Estimated by a model fitted to DFT

{"formula": "Ta₅B₆(010) covered by Ta₄AlC₃(0001)", "xc": "estimated r2SCAN+rVV10", "work of separation [J/m²]": 6.14}
{"formula": "P-6m2 WN(0001) on I4/mmm In(101)", "xc": "estimated r2SCAN+rVV10", "work of separation [J/m²]": 3.05}
{"formula": "SrO(100) covered by ScAl₃(100)", "xc": "estimated r2SCAN+rVV10", "remark": "this method failed a lab check: work of separation", "work of separation [J/m²]": 0.89}
{"formula": "P21/m Ir4Si5(001) on Pmmn CuTe(001)", "xc": "estimated r2SCAN+rVV10", "work of separation [J/m²]": 0.85}